ML estimates for materials that may not exist:

When monazite lanthanum chromate(V) is calculated with ML-HSE06, on the structure from r2SCANh, the high-frequency dielectric constant (HSE06) is 4.3. We ran ML-HSE06, on the structure from r2SCAN on Sr3Ti2Ge(SmO3)6 (P-1) and found that its high-frequency dielectric constant (HSE06) is 3.9. When CsLiCdO2 (C2/m) is calculated with ML-r2SCAN0, the ε_∞ is 3.3. When Ba6Y2Ga4O15 (Cc) is calculated with ML-r2SCAN, the ε_∞ is 3.7. We ran ML-r2SCAN on Y3TaO7 (R3m) and found that its ε_∞ is 4.1. We ran ML-HSE06 on Na2NiFeF7 (Imma) and found that its ε_∞ is 2.2. When MgNiCoF6 (P-31c) is calculated with ML-r2SCAN+U and HSE06, the ε_∞ is 2.3. We ran ML-r2SCANh on NbCuO2 (P3m1) and found that its ε_∞ is 10. When LiMg6ScO8 (P4/mmm) is calculated with ML-r2SCAN, the ε_∞ is 3.3. We ran ML-r2SCAN on Cs2AgNbSe4 (Fddd) and found that its electronic dielectric permittivity ε_el (r2SCAN meta-GGA) is 4.3. When Na2UZn2SnRh2S10 (Cm) is calculated with ML-HSE06, the ε_∞ is 6.7. When Sc2CF2 (P-3m1) is calculated with ML-r2SCAN and r2SCAN+rVV10, the ε_∞ is 6.5. When Mg3ZrO2(BO3)2 (P2/m) is calculated with ML-r2SCAN, the ε_∞ is 3.1. When MgMn7Ag4S10 (Cm) is calculated with ML-r2SCAN, the electronic dielectric permittivity ε_el (r2SCAN meta-GGA) is 6.0. When Na9B2P6N13O15 (P-1) is calculated with ML-r2SCAN, the electronic dielectric permittivity ε_el (r2SCAN meta-GGA) is 2.5. We ran ML-r2SCAN and r2SCAN+rVV10 on K2Mg3Cl8·H2O (Cm) and found that its ε_∞ is 2.5. When ordered MgIn0.5Ga0.5BiO5 (P-1) is calculated with ML-r2SCAN, the ε_∞ is 4.7. When K2SiF6 (Fm-3m) is calculated with ML-HSE06, the ε_∞ is 1.9. We ran ML-r2SCAN on Na4RuH6 (R-3c) and found that its ε_∞ is 3.5. When Ga4Se3S2O (Imm2) is calculated with ML-r2SCAN and r2SCAN+rVV10, the ε_∞ is 5.8. We ran ML-HSE06 on SrMg2MoN4 (Pmn21) and found that its ε_∞ is 4.7. When CrGa2F12 (P-1) is calculated with ML-HSE06, the ε_∞ is 2.5. We ran ML-r2SCAN on Li2Lu2W3TeO16 (Cmm2) and found that its electronic dielectric permittivity ε_el (r2SCAN meta-GGA) is 4.3. When Cs2SiSe4 (C2/m) is calculated with ML-HSE06, the ε_∞ is 4.0. We ran ML-HSE06 on C7H2BrF4NO (P-1) and found that its ε_∞ is 2.7. We ran ML-r2SCAN on AgCl (P63/mmc) and found that its ε_∞ is 4.0. We ran ML-HSE06 on AcB2O4Br (P-1) and found that its ε_∞ is 3.2. We ran ML-HSE06 on C9H14O3 (P-1) and found that its ε_∞ is 2.5. When Zr5Ge3O16 (C2) is calculated with ML-HSE06, the ε_∞ is 4.2. We ran ML-r2SCAN on Zr(MoO4)2 (Pnma) and found that its ε_∞ is 3.8. When Mn4PdO6 (R-3c) is calculated with ML-r2SCAN, the ε_∞ is 7.4. When PdTaO4 (P2/c) is calculated with ML-HSE06, the ε_∞ is 8.